According to ML-r2SCAN+U, NiYPbO4 (space group Cmmm, no. 65) has a reflectivity at 550 nm of 15.3 %.